Fd-3m Si(110) on I4/mcm CaS2(112) by ML-r2SCAN+rVV10 (remark: this method failed a lab check) => work of separation 1.50 J/m²
NiPd3Sb2 [Cmc21] by ML-PBEsol => shear modulus μ 36.8 GPa